ML estimates (not simulated directly)

With ML-r2SCAN+rVV10, we obtain for Sb<sub>3</sub>Se<sub>4</sub> in C2/m a Drude plasma frequency of 2.92 eV.
Calculations on P-3m1 Ag<sub>2</sub>F (10-10) on top of P2<sub>1</sub>/m HfS<sub>3</sub> (001) with ML-r2SCAN+rVV10 (remark: this method failed a lab check) yield an ideal work of separation of 0.54 J/m^2.
With ML-r2SCAN+rVV10 with HSE06 band edges, we obtain for Rh (001) on top of LaPO<sub>4</sub> (010) an electron Schottky barrier of 4.00 eV.
With ML-r2SCAN, we obtain for Zn<sub>3</sub>S<sub>2</sub>Se in Cc a κ<sub>L</sub> (avg., isotopically pure, 300 K, r2SCAN-BTE) of 18.8 W/m·K.
With ML-r2SCAN+rVV10, we obtain for amorphous yttrium hafnium oxynitride (Y<sub>0.73</sub>Hf<sub>0.27</sub>O<sub>0.835</sub>N<sub>0.534</sub>) (remark: a learned potential made the glass) a Young modulus of 116 GPa.
With ML-r2SCAN+rVV10 with HSE06 band edges, we obtain for the Fm-3m CeO<sub>2</sub> (110)/I-42d AgGaTe<sub>2</sub> (103) interface a valence band offset (film relative to the substrate) of -2.44 eV.
Calculations on Pt(111) on Al-ended Ti2AlC(0001) (211 MAX structure) with ML-r2SCAN+rVV10 (remark: this method failed a lab check) yield an ideal work of separation of 4.85 J/m^2.
Calculations on La<sub>2</sub>Se<sub>5</sub>O<sub>13</sub> in I-4m2 with ML-HSE06 yield a high-frequency dielectric constant of 3.19.
Calculations on a film of C2/c Cu<sub>6</sub>Sn<sub>5</sub> (001) on R-3m MgCN<sub>2</sub> (01-12) with ML-r2SCAN+rVV10 with HSE06 band edges (remark: this method failed a lab check) yield an electron Schottky barrier of 2.57 eV.
With ML-r2SCAN, we obtain for a (110) slab of TiGd<sub>3</sub>N in Pm-3m a work function Φ of 2.84 eV.
Calculations on a-Al<sub>0.86</sub>P<sub>0.14</sub>O<sub>x</sub> with ML-r2SCAN+rVV10 (remark: a learned potential made the glass) yield a density ρ of 3.02 g/cm³.
Calculations on the orthorhombic Lu$_{2}$Sc$_{4}$HgBr$_{5}$(021) surface in Cmcm with ML-r2SCAN yield a surface energy of 0.33 J/m^2.
With ML-r2SCAN with HSE06 band edges, we obtain for Mg on Cu's site in Cu2AlBSe4 in I-4 (in the growth that favours it most) (remark: further charges may be stable) a formation energy ΔE<sub>f</sub> with the Fermi level at the center of the bandgap of 1.63 eV.
With ML-r2SCAN+U, we obtain for Ni2CrSb2O8 in Pmm2 a conduction-band effective mass of 0.50 m_e.
With ML-HSE06, we obtain for Ir<sub>3</sub>U<sub>2</sub>I<sub>5</sub>Br<sub>6</sub>Cl<sub>6</sub> in P6<sub>3</sub>/m an estimated bandgap of 1.88 eV.
Calculations on a (130) slab of BiTi<sub>4</sub>N<sub>2</sub> in Cmcm with an ML model of the study of adsorption in HSE06 (starting from r2SCAN's structures) yield a Cl adsorption energy (HSE06) of -2.51 eV.
Calculations on Sc and Ge on each other's sites in Cr<sub>5</sub>Sc<sub>5</sub>Ge<sub>4</sub> in P-3m1 (charge: 0) with ML-r2SCAN yield a site-exchange energy for two neighboring atoms of 2.44 eV.
With ML-r2SCAN+rVV10, we obtain for Pnma SnS(100) on P63mc BeO(0001)A (remark: this method failed a lab check) an ideal work of separation of 0.74 J/m^2.
Calculations on Im-3m Ta (110) on top of R-3m LiRhO<sub>2</sub> (0001) with ML-r2SCAN+rVV10 (remark: this method failed a lab check) yield an ideal work of separation of 1.59 J/m^2.
Calculations on a (100) slab of RuMg<sub>4</sub>Tm<sub>2</sub>Y<sub>3</sub> in Ima2 with ML-r2SCAN yield a work function Φ of 3.29 eV.
With ML-r2SCAN, we obtain for C12H9O3PSe in R3c (temperature: 300) a κ<sub>L</sub> (avg., isotopically pure, 300 K, r2SCAN-BTE) of 1.21 W/m·K.
Calculations on SnAlTa in P4/nmm with ML-r2SCAN yield a shear modulus of 62 GPa.
With ML-r2SCAN+rVV10, we obtain for monolayer GeSe on Pd(111) an unrelaxed separation energy per unit area of 2.26 J/m^2.
With ML-r2SCAN, we obtain for Be<sub>4</sub>Mg<sub>2</sub>LiSr<sub>4</sub>P<sub>7</sub> in P2<sub>1</sub>/c (remark: without LO-TO splitting) a maximum zone-center phonon frequency (no LO-TO splitting) of 566 1/cm.
With ML-r2SCAN+rVV10, we obtain for P-3m1 BaMg<sub>2</sub>As<sub>2</sub> (0001) on top of P4<sub>2</sub>/mnm MgF<sub>2</sub> (110) (remark: this method failed a lab check) an ideal work of separation of 0.57 J/m^2.
With ML-r2SCAN+rVV10 with HSE06 band edges, we obtain for the Pm-3m SrTiO<sub>3</sub> (100)/R-3m RbTmS<sub>2</sub> (10-14) interface (remark: 4f levels left out) a valence band offset (film relative to the substrate) of -1.80 eV.
With ML-PBEsol, we obtain for Ba<sub>2</sub>Ra<sub>2</sub>LiHPt<sub>3</sub> in F-43m a shear modulus of 15.9 GPa.
Calculations on Hf<sub>2</sub>Si on diamond (100) with ML-r2SCAN with HSE06 band edges (remark: this method failed a lab check) yield an electron Schottky barrier of 3.93 eV.
With ML-r2SCAN+D3, we obtain for amorphous Ge49Sb20S31 (remark: a learned potential made the glass) an energy of formation of -0.05 eV per atom.
Calculations on AlTi3N5 in Cm with ML-r2SCAN yield a low-frequency dielectric constant of 80.
With ML-r2SCAN, we obtain for Zr<sub>4</sub>ON<sub>4</sub> in C2/m a Drude plasma frequency of 4.08 eV.
With ML-r2SCAN, we obtain for La3SiN4F in Pnma a formation energy of -2.03 eV per atom.